Rough figures, taken from calculations and perturbed at random

monoclinic HfO2 (P21/c), Mg_Hf-Zr_Hf complex | approximate HSE06 | association energy for Mg_Hf(-2) + Zr_Hf(0) → Mg_Hf–Zr_Hf(-2): -0.25 eV
β-Ga2O3, nearest-neighbour configuration of a vacant O site and the Be_Ga substitutional defect | approximate HSE06 | complex binding energy with E_F at mid-gap: 2.03 eV
wurtzite GaN (P63mc), C at a site normally held by Ga adjacent to C occupying one Ga site | approximate HSE06 | binding energy evaluated at the conduction band's bottom: 2.89 eV
4H-SiC (P63mc), Cl in place of one C atom next to P in place of one C atom | approximate HSE06 | binding energy (Fermi level at the conduction band's bottom): 0.2 eV
diamond cubic Si, P atom occupying a Si site next to an extra, interstitial C atom | approximate HSE06 | binding energy of the 0 complex: 0.84 eV
α-Al2O3 (R-3c), C_Al substitution next to a missing aluminum atom | approximate HSE06 (remark: C_Al–v_Al(-5) may not be converged; the host may rearrange around C_Al(-2); v_Al can rearrange into a lower defect) | pair binding energy (C_Al(-2) + v_Al(-3) → C_Al–v_Al(-5)): -1.06 eV
BN (P63/mmc), Ni in interstitial configuration in charge state 0, hexagonal | approximate r2SCAN | kinetic barrier to long-range diffusion (within the (0 0 1) plane): 0.25 eV
α-quartz SiO2, Al at a Si site paired with a Na_i interstitial | approximate HSE06 | stabilization energy of the pair in Al_Si(0) + Na_i(+1) → Al_Si–Na_i(+1): 0.59 eV
monoclinic ZrO2 (P21/c), N on the O site next to a Sc atom occupying a Zr site | approximate HSE06 | transition level above valence band (+1/-2): 2.33 eV
bulk 2H-WSe2, mobile interstitial F in the -1 charge state | approximate HSE06 (remark: r2SCAN's barrier changed by -0.10 eV from the smaller supercell to the larger, so it may not be converged in the cell's size) | migration energy (within the (0 0 1) plane): 1.17 eV
AlN (P63mc), Ga_Al bound to a nearest-neighbour Al vacancy, q = -3, wurtzite | approximate HSE06 | rate-limiting migration barrier (within the (0 0 1) plane): 2.37 eV
zinc-blende InP, nearest-neighbour configuration of the N-on-P substitution and N on the P sublattice | approximate HSE06 | binding energy in the neutral charge state: 0 eV